Compound & Space group & Functional & Bulk modulus [GPa] \\
\hline
Sr15CaO4F24 & Cm, monoclinic & ML-DFT (r2SCAN) & 67 \\
Zr8Zn3N4 & P-4m2, tetragonal & ML-DFT (r2SCAN) & 155 \\
HfMg8Nb3Co6N2 & P1, triclinic & ML-DFT (r2SCAN) & 103 \\
Zn2(TiO3)Cl2 & I-4 & ML-r2SCAN+U+rVV10 & 40.6 \\